Machine-learning estimates, not calculations

When SrF2(111) with a CuAu(101) overlayer is calculated with ML-predicted r2SCAN+rVV10 (remark: this method failed a lab check: a work of adhesion's change between two substrates), the W_sep is 0.46 J/m².
When cubic BaO(100) grown on monoclinic Gd3BiO3(100) is calculated with ML-predicted r2SCAN+rVV10, the W_sep is 0.99 J/m².
We ran ML-predicted r2SCAN+rVV10 on cubic TmAu(110) grown on rhombohedral KDyS2(0001) (remark: this method failed a lab check: work of separation) and found that its W_sep is 0.34 J/m².
We ran ML-predicted r2SCAN+rVV10 on hexagonal Co(10-10) grown on hexagonal Si3N4(10-10) (remark: this method failed a lab check: work of separation) and found that its W_sep is 2.82 J/m².
When P63/mmc Ta2AlC(0001) on Pnma BaCO3(001) is calculated with ML-predicted r2SCAN+rVV10 (remark: this method failed a lab check: work of separation), the W_sep is 0.6 J/m².
We ran ML-predicted r2SCAN+rVV10 on tetragonal TmOI(001) grown on trigonal CaCd2As2(0001) and found that its W_sep is 0.33 J/m².
We ran ML-predicted r2SCAN+rVV10 on orthorhombic ZrGe2(001) grown on rhombohedral Sr2NI(10-14) (remark: this method failed a lab check: work of separation) and found that its W_sep is 0.92 J/m².
When antifluorite K2Te(110) grown on triclinic Nb2Se9(001) is calculated with ML-predicted r2SCAN+rVV10, the W_sep is 0.36 J/m².
We ran ML-predicted r2SCAN+rVV10 on β-WP2(010) grown on hexagonal ZnO(10-10) (remark: this method failed a lab check: work of separation) and found that its W_sep is 1.39 J/m².
We ran ML-predicted r2SCAN+rVV10 on OsO2(110) with a Cr(110) overlayer (remark: this method has passed no lab check, and failed one on pairs that react) and found that its W_sep is 3.97 J/m².
We ran ML-predicted r2SCAN+rVV10 on tetragonal PbF4(001) grown on cubic BaO(100) and found that its W_sep is 1.01 J/m².
When rhombohedral MoB2(10-11) grown on CsCl-type LiTl(110) is calculated with ML-predicted r2SCAN+rVV10, the W_sep is 2.24 J/m².